All results below come from a machine-learned surrogate that estimates what the named method would give; none is a calculation or measurement. Some random noise has been added.

What does ML-estimated hybrid DFT (HSE06) give for the pair binding energy (energy released on pairing) for neutral pair from neutral constituents of C on Ge's site next to interstitial Zr in zinc-blende SiGe (F-43m, an ordered alloy)? -0.34 eV.
For CaAl2 on Si(001) with the Cr_i defect at the interface (remark: an idealized interface), the dopant segregation energy (positive if the dopant prefers the semiconductor interior to every interface site) at the ML-estimated DFT (r2SCAN) level of theory is -1.7 eV.
Going by ML-estimated DFT (r2SCAN), the interfacial dopant segregation energy for Ge on the Si sublattice at the interface between LaCu2 and Si(111) (remark: an idealized interface) should be -0.25 eV.
Within ML-estimated DFT (r2SCAN), the solute segregation energy (energy with the dopant at its preferred interface site less that with it in the semiconductor) for substitutional S on the Si site at the interface between PtGa2 and Si(111) (remark: an idealized interface) comes to -2.2 eV.
ML-estimated DFT (r2SCAN) relaxed work of separation for Pt(111) on PtCoO2(01-12) with 3.9 atoms/nm² of Cl trapped beneath the film (remark: not checked against measurements): about 0.4 J m⁻².
Q: What is the ML-estimated DFT (r2SCAN) segregation energy (negative when the best interface site is more stable than a site inside the semiconductor) for interstitial O at an interface site in the ScIr2/SiGe(110) stack (remark: an idealized interface)? A: -0.71 eV.
For B-site As paired with N-site Bi in BN (F-43m), the ML-estimated hybrid DFT (HSE06) binding energy Eb (isolated defects minus complex) for neutral pair from neutral constituents is -1.8 eV.
For the E_b for neutral pair from neutral constituents (positive means attraction) for the hydrogen–antimony complex (HSe–SbSe) in 2H-WSe2 (P6_3/mmc, No. 194), the ML-estimated hybrid DFT (HSE06) value is 0.9 eV.
The ML-estimated r2SCAN+rVV10 prediction for the relaxed separation work of a layer of Pd(111) on a substrate of TiN(110) with H impurities at 9.1e14 cm⁻² sandwiched between them (remark: this method has passed no lab check, and failed one on pairs that react) is 2.16 J m⁻².
